Rough figures, taken from calculations and perturbed at random.

For reference, the approximate r2SCAN meta-GGA max. ETS over solute jumps for vacancy-assisted diffusion of substitutional nitrogen on oxygen sites in bixbyite yttrium oxide (charge state -1) (remark: At the highest saddle the closed shell isn't the lowest electronic state) is 2.56 eV.
Note that the approximate HSE06 hybrid DFT max. ETS over solute jumps for vacancy-assisted diffusion of substitutional silicon on aluminum sites in θ-alumina (charge state -2) is 3.0 eV.
The predicted max. ETS over solute jumps for P migration by the vacancy mechanism in Si3N4 (P63/m, β-phase, on N's site, paired with a vacancy of N, charge +1) (remark: At the highest saddle the closed shell isn't the lowest electronic state), using approximate r2SCAN meta-GGA, is about 3.21 eV.
For a system consisting of Hf migration by the vacancy mechanism in Ga2O3 (C2/m, β-phase, on Ga's site, paired with a vacancy of Ga, charge -2) (remark: r2SCAN's barrier changed by -0.35 eV from the smaller supercell to the larger, so it may not be converged in the cell's size), the approximate HSE06 hybrid DFT max. ETS over solute jumps is about 2.40 eV.
The approximate HSE06 hybrid DFT value of the max. ETS over solute jumps for vacancy-assisted diffusion of substitutional magnesium on lanthanum sites in hexagonal lanthanum oxide (charge state -4) (remark: The guest and the vacancy have formal charges of one sign, so they may repel, and be kept together only by the definition) is about 0.5 eV.
System: vacancy-assisted diffusion of substitutional beryllium on gallium sites in wurtzite gallium nitride (charge state -4) (remark: The guest and the vacancy have formal charges of one sign, so they may repel, and be kept together only by the definition); functional: approximate r2SCAN meta-GGA; max. ETS over solute jumps: 1.8 eV.
Approximate HSE06 hybrid DFT | vacancy-assisted diffusion of substitutional zirconium on gallium sites in zinc blende gallium antimonide (charge state -2) | max. ETS over solute jumps | about 1.0 eV
If you need the max. ETS over solute jumps for vacancy-assisted diffusion of substitutional vanadium on rhodium sites in fcc rhodium, approximate r2SCAN meta-GGA gives about 1.1 eV.
In the approximate HSE06 hybrid DFT description of vacancy-assisted diffusion of substitutional arsenic on germanium sites in diamond-cubic germanium (charge state -2, unpaired electrons: 1) (remark: At the lowest form or the saddle a carrier is only weakly bound, and spreads over much of the supercell; The program warned of excitonic_instability at the lowest form or on the highest hop, so an electronic state may not be the lowest), the max. ETS over solute jumps is 0.5 eV.
In the approximate r2SCAN meta-GGA description of vacancy-assisted diffusion of substitutional beryllium on gallium sites in zinc blende gallium arsenide (charge state -4) (remark: The guest and the vacancy have formal charges of one sign, so they may repel, and be kept together only by the definition), the max. ETS over solute jumps is about 1.67 eV.
The approximate HSE06 hybrid DFT result for the max. ETS over solute jumps of Mg migration by the vacancy mechanism in TiO2 (I41/amd, anatase, on Ti's site, paired with a vacancy of Ti, charge -6) (remark: The guest and the vacancy have formal charges of one sign, so they may repel, and be kept together only by the definition) is about 1.29 eV.
System: vacancy-assisted diffusion of substitutional chlorine on oxygen sites in corundum alumina (charge state +1) (remark: At the highest saddle the closed shell isn't the lowest electronic state); functional: approximate r2SCAN meta-GGA; max. ETS over solute jumps: about 4.68 eV.
Approximate HSE06 hybrid DFT max. ETS over solute jumps for vacancy-assisted diffusion of substitutional tin on gallium sites in β-gallium oxide (charge state -2) (remark: r2SCAN's barrier changed by -0.33 eV from the smaller supercell to the larger, so it may not be converged in the cell's size): 2.54 eV.
